LiTiPtAl [F-43m, no. 216] was studied in ML-HSE, where its predicted band-gap energy equals 1.55 eV.

La₃Y₉Ti₃NbN₁₆ [Cm, no. 8] was studied in ML-HSE, where its predicted band-gap energy equals 0.00 eV.

Ba2Ga12As3P11 [P21] was studied in ML-HSE, where its predicted band-gap energy equals 1.28 eV.

SrMgCuO₃ [C2/m, no. 12] was studied in ML-HSE, where its predicted band-gap energy equals 3.28 eV.

FrFe₂(PO₄)₂ [P2₁/c, no. 14] was studied in ML-HSE, where its predicted band-gap energy equals 1.70 eV.

Ti₂CrCo₆PtO₁₈ [P2₁/c, no. 14] was studied in ML-HSE, where its predicted band-gap energy equals 1.14 eV.

Tl₂VCuS₃ [P2/m, no. 10] was studied in ML-HSE, where its predicted band-gap energy equals 0.47 eV.

ZrMnSb [Pnma, no. 62] was studied in ML-HSE, where its predicted band-gap energy equals 0.00 eV.